These calculated values have been blurred a little, so none is exact

formula & space group & system & method & remark & result \\
\hline
InP & - & Cd–vacancy complex (Cd$_\text{In}$–V$_\text{In}$) & approximate hybrid DFT (HSE06) & Cd_In–v_In(0) can rearrange into a lower defect; the host may rearrange around Cd_In–v_In(0); Cd_In–v_In can rearrange into a lower defect; v_In(0) can rearrange into a lower defect; the host may rearrange around v_In(0); v_In can rearrange into a lower defect & pair binding energy for (Cd$_\text{In}$-V$_\text{In}$)$^{×}$ from Cd$_\text{In}$′ + V$_\text{In}^{×}$ + h⁺ (energy released on pairing) 2.16 eV \\
zinc-blende Si$_{0.5}$Ge$_{0.5}$ & - & Sb–H complex (Sb$_\text{Si}$–H$_\text{i}$), ordered alloy structure & approximate hybrid DFT (HSE06) & Sb_Si–H_i(0) can rearrange into a lower defect; Sb_Si–H_i can rearrange into a lower defect & pair binding energy for Fermi energy at mid-gap (energy released on pairing) 0.38 eV \\
h-BN & - & B–vacancy complex (B$_\text{N}$–V$_\text{N}$) & approximate hybrid DFT (HSE06) & B_N–v_N(-2) has rearranged away from the named sites; B_N–v_N(-3) has rearranged away from the named sites; B_N–v_N(-3) may not be converged; at or just beyond a band edge in HSE06 & (-2/-3) defect level above the top of the valence band 5.68 eV \\
cubic Y$_{2}$O$_{3}$ & Ia$\bar{3}$, cubic & H–O complex (H$_\text{i}$–O$_\text{i}$) & approximate hybrid DFT (HSE06) & - & pair binding energy for (H$_\text{i}$-O$_\text{i}$)′′′ from H$_\text{i}$′ + O$_\text{i}$′′ (energy released on pairing) -0.2 eV \\
zinc-blende GaAs & F-43m & B on Ga's site next to Zn on Ga's site & approximate hybrid DFT (HSE06) & - & pair binding energy for neutral defects (energy released on pairing) 0.36 eV \\
zircon-type ZrSiO$_{4}$ & - & Al–La complex (Al$_\text{Si}$–La$_\text{Zr}$) & approximate hybrid DFT (HSE06) & Al_Si–La_Zr(+2) can rearrange into a lower defect; the host may rearrange around Al_Si–La_Zr(+2) & pair binding energy for (Al$_\text{Si}$-La$_\text{Zr}$)$^{••}$ from Al$_\text{Si}^{•}$ + La$_\text{Zr}^{•}$ (energy released on pairing) 0.85 eV \\
2H-WSe$_{2}$ & - & Cl–H complex (Cl$_\text{Se}$–H$_\text{i}$) & approximate hybrid DFT (HSE06) & - & pair binding energy for (Cl$_\text{Se}$-H$_\text{i}$)$^{•}$ from Cl$_\text{Se}^{•}$ + H$_\text{i}^{×}$ (energy released on pairing) -0.4 eV \\
ordered zinc-blende In$_{0.5}$Ga$_{0.5}$As & P$\bar{4}$m2, tetragonal & Be$_\text{i}$ migration, doubly positive & approximate hybrid DFT (HSE06) & - & migration barrier in the (0 0 1) plane 1.14 eV \\
ordered Hf$_{0.5}$Zr$_{0.5}$O$_{2}$ & Pc, monoclinic & La–Sr complex (La$_\text{Zr}$–Sr$_\text{Hf}$), ordered alloy structure & approximate hybrid DFT (HSE06) & the host may rearrange around La_Zr–Sr_Hf(+1); the host may rearrange around Sr_Hf(+1) & pair binding energy for (La$_\text{Zr}$-Sr$_\text{Hf}$)$^{•}$ from La$_\text{Zr}^{×}$ + Sr$_\text{Hf}^{•}$ (energy released on pairing) 0.34 eV \\
ordered crystalline InGaZnO$_{4}$ & P2/m, monoclinic & Au$_\text{i}$ migration, singly positive & approximate DFT (r2SCAN) & r2SCAN's barrier changed by +0.31 eV from the smaller supercell to the larger, so it may not be converged in the cell's size & energy barrier for migration along [0 1 0] 0.8 eV \\
HfO2 & Pca21 & Lu on Hf's site & approximate hybrid DFT (HSE06) & - & (0/-1) defect level below the bottom of the conduction band 5.34 eV \\
rhombohedral LaAlO3 & R-3c & Mg on Al's site next to a vacancy of La & approximate hybrid DFT (HSE06) & - & (-3/-4) defect level above the top of the valence band 0.99 eV \\